{"compound": "non-crystalline Si0.61B0.16Ge0.12Nb0.11O1.975", "method": "ML-r²SCAN", "remark": "a learned potential made the glass", "low-frequency dielectric constant": 4.7}
{"compound": "non-crystalline ZrHfAlLaOxNy (Zr:Hf:Al:La = 63:20:13:4, O:N = 62:38)", "method": "ML-r2SCAN with HSE06's shift", "remark": "a learned potential made the glass; this method failed a lab check", "estimated optical band gap (Tauc) [eV]": 3.3}